Crystal  Symmetry  Theory  Remark  Result
Si₁₅H₁₈N₂O₃  #2  ML-r2SCAN+rVV10  -  effective mass of holes 4.3 m0
non-crystalline Si₀.₇₉Ti₀.₂₁O₁.₅₅₆N₀.₂₉₆  -  ML-r2SCAN with HSE06's shift  a learned potential made the glass; this method failed a lab check  predicted E_Tauc 4.03 eV
Ca₂ZnTe₂S  #156  ML-G0W0 with spin-orbit coupling  -  predicted band gap 2.49 eV
AgAl₃As₂Te₂  #115  ML-r²SCAN  -  electronic dielectric constant 7.97
CeCr3(BO3)4  R32  ML-r2SCAN+U and HSE06  -  electronic dielectric constant 3.69
Ca₃As₃ScS₈  #31  ML-r²SCAN  -  predicted band gap 1.07 eV
Sr₂La₂O₅  #164  ML-r2SCAN+rVV10  without LO-TO splitting  maximum zone-center phonon frequency (no LO-TO splitting) 502 cm-1
Pm-3n Mo₃Ga(100) covered by C2/m Ni₃Sn₄(20-1)  -  ML-r2SCAN+rVV10  this method failed a lab check  W_sep 3.34 J/m^2